Estimates for ideal, clean interfaces

hexagonal Ni3N(11-21)/tetragonal Mn2Au(110) by estimated r²SCAN+rVV10 => work of separation 3.31 J/m^2
rhombohedral Ti5Al2C3(0001)/orthorhombic YAlO3(110) by estimated r²SCAN+rVV10 (remark: this method failed a lab check: work of separation) => work of separation 2.46 J/m^2
zinc-blende ZnTe(100)/trigonal Rb2PtC2(10-10) by estimated r²SCAN+rVV10 => work of separation 0.35 J/m^2
Fdd2 Y3Ge5(011) on Fm-3m NbN(100) by estimated r²SCAN+rVV10 => work of separation 1.57 J/m^2
P42/mnm GeO2(100) on R-3m RbLuSe2(10-14) by estimated r²SCAN+rVV10 => work of separation 0.61 J/m^2
tetragonal Nb4O5(201)/cubic V3Ge(111) by estimated r²SCAN+rVV10 => work of separation 3.08 J/m^2
orthorhombic LaRh(010)/orthorhombic Y3Ge5(001) by estimated r²SCAN+rVV10 => work of separation 2.01 J/m^2
rhombohedral CsICl2(12-32)/rhombohedral SmSI(0001) by estimated r²SCAN+rVV10 => work of separation 0.14 J/m^2
cubic TiPtGe(110)/half-Heusler TmNiSb(110) by estimated r²SCAN+rVV10 => work of separation 3.48 J/m^2
fcc Pb(100)/cubic ScPd3(100) by estimated r²SCAN+rVV10 => work of separation 2.35 J/m^2
cubic Laves phase HfMo2(100)/β′-TaRu(111) by estimated r²SCAN+rVV10 => work of separation 5.2 J/m^2
β-Ta2N(11-2-1)/hexagonal MgB2(10-10) by estimated r²SCAN+rVV10 => work of separation 4.49 J/m^2